Machine-learning estimates, not calculations

1. NiAs(10-10) deposited on fcc Co(100): surrogate r2SCAN+rVV10 interface separation energy 2.8 J/m²
2. Ta2C(01-11) deposited on BaNiO3(10-10): surrogate r2SCAN+rVV10 (remark: this method failed a lab check: work of separation) interface separation energy 3.03 J/m²
3. BaNb4O6(001) deposited on RhSi(100): surrogate r2SCAN+rVV10 interface separation energy 1.35 J/m²
4. film of Mg(0001) on Si-terminated Ti3SiC2(0001) (312 MAX structure): surrogate r2SCAN+rVV10 (remark: this method has passed no lab check, and failed one on pairs that react) work of interfacial separation per unit area 1.86 J/m²
5. Fd-3m LuRh2(110) on P63/mmc Ti3Al(0001): surrogate r2SCAN+rVV10 interface separation energy 4.83 J/m²
6. Pnma NiSi(001) on Fm-3m BaS(100): surrogate r2SCAN+rVV10 (remark: this method failed a lab check: work of separation) interface separation energy 0.95 J/m²
7. ZrW2(100) deposited on La4Ti3O12(10-14): surrogate r2SCAN+rVV10 (remark: this method failed a lab check: work of separation) interface separation energy 2.13 J/m²
8. Cu15Si4(100) deposited on TaAs(001): surrogate r2SCAN+rVV10 interface separation energy 4 J/m²
9. film of In(101) on SrO(110) (rock salt structure): surrogate r2SCAN+rVV10 (remark: this method failed a lab check: a work of adhesion's change between two substrates) work of interfacial separation per unit area 1.31 J/m²
10. film of Ba(110) on Al-terminated Ta2AlC(0001) (211 MAX structure): surrogate r2SCAN+rVV10 (remark: this method has passed no lab check, and failed one on pairs that react) work of interfacial separation per unit area 1.75 J/m²
11. Cmcm TiSi2(021) on I4/mmm Y2BiO2(101): surrogate r2SCAN+rVV10 interface separation energy 1.42 J/m²
12. Fm-3m LaS(100) on Cmc21 Sr2Nb2O7(010): surrogate r2SCAN+rVV10 (remark: this method failed a lab check: work of separation) interface separation energy 1.28 J/m²